Surrogate-model predictions

ML-estimated r2SCAN+rVV10 predicts that Pm-3m YAg(110) on R-3m B(11-20) (remark: this method failed a lab check: work of separation) has a W_sep of 3.41 J/m².